Estimates for ideal, clean interfaces

film of hexagonal ZnO(11-20) on palmierite-type Ba<sub>3</sub>V<sub>2</sub>O<sub>8</sub>(01-15) / ML-r2SCAN+rVV10 / work of separation 0.86 J/m²
Fm-3m PaN(111) on P63/mmc K3Sb(0001) / ML-r2SCAN+rVV10 (remark: this method failed a lab check: work of separation) / work of separation 0.58 J/m²
film of hexagonal Be(10-11) on rhombohedral B<sub>6</sub>As(10-11) / ML-r2SCAN+rVV10 (remark: this method failed a lab check: work of separation) / work of separation 2.63 J/m²
film of tetragonal NbAs(101) on orthorhombic CoB(001) / ML-r2SCAN+rVV10 / work of separation 3.37 J/m²
R-3c NdAlO3(0001) on R-3m Cs2O(0001) / ML-r2SCAN+rVV10 / work of separation 0.58 J/m²
Fm-3m Ac(111) on Pmmn Ag3Sn(100) / ML-r2SCAN+rVV10 / work of separation 1.93 J/m²
film of orthorhombic MoP<sub>2</sub>(010) on hexagonal LaZn<sub>5</sub>(11-21) / ML-r2SCAN+rVV10 / work of separation 2.04 J/m²
Pm-3m PaIr3(110) on Pm-3m CoGa(110) / ML-r2SCAN+rVV10 / work of separation 4.67 J/m²
film of orthorhombic BaPd(010) on hexagonal Pt<sub>2</sub>Si<sub>3</sub>(0001) / ML-r2SCAN+rVV10 / work of separation 1.67 J/m²
CaTiO<sub>3</sub>(001) covered by Al(111) / ML-r2SCAN+rVV10 (remark: this method failed a lab check: a work of adhesion's change between two substrates) / work of separation 1.12 J/m²
film of rhombohedral Ti<sub>5</sub>Al<sub>2</sub>C<sub>3</sub>(0001) on antifluorite Rh<sub>2</sub>P(100) / ML-r2SCAN+rVV10 / work of separation 5.56 J/m²
film of hexagonal Cr<sub>2</sub>AlC(10-10) on antiperovskite Ti<sub>3</sub>InN(100) / ML-r2SCAN+rVV10 / work of separation 2.75 J/m²
W<sub>2</sub>B(101) covered by Pb(001) / ML-r2SCAN+rVV10 (remark: this method has passed no lab check, and failed one on pairs that react) / work of separation 2.19 J/m²
film of hexagonal NbSi<sub>2</sub>(10-10) on tetragonal Ir<sub>3</sub>Si(101) / ML-r2SCAN+rVV10 / work of separation 4.26 J/m²
film of rutile IrO<sub>2</sub>(101) on orthorhombic W<sub>2</sub>C(010) / ML-r2SCAN+rVV10 / work of separation 4.36 J/m²
P63/mmc TiSe(10-10) on Fm-3m Al(111) / ML-r2SCAN+rVV10 / work of separation 1 J/m²
film of cubic ScPd<sub>3</sub>(111) on fcc Pt(111) / ML-r2SCAN+rVV10 / work of separation 4.29 J/m²
film of rhombohedral MgPSe<sub>3</sub>(0001) on B1 NaI(100) / ML-r2SCAN+rVV10 / work of separation 0.21 J/m²
film of C15 NdMg<sub>2</sub>(111) on cubic C(111) / ML-r2SCAN+rVV10 (remark: this method failed a lab check: work of separation) / work of separation 3.91 J/m²
film of β′-NbRu(110) on L12 NbRh<sub>3</sub>(111) / ML-r2SCAN+rVV10 / work of separation 5.11 J/m²
corundum-type Ga<sub>2</sub>O<sub>3</sub>(0001) covered by Ni(001) / ML-r2SCAN+rVV10 (remark: this method failed a lab check: a work of adhesion's change between two substrates) / work of separation 1.85 J/m²
baddeleyite-type ZrO<sub>2</sub>(001) covered by Rh(111) / ML-r2SCAN+rVV10 (remark: this method failed a lab check: a work of adhesion's change between two substrates) / work of separation 1.63 J/m²
film of cubic AgCl(110) on 1:2 ordered perovskite Ba<sub>3</sub>MgNb<sub>2</sub>O<sub>9</sub>(0001) / ML-r2SCAN+rVV10 / work of separation 0.98 J/m²
film of cubic BaZrO<sub>3</sub>(110) on cubic C(110) / ML-r2SCAN+rVV10 / work of separation 1.94 J/m²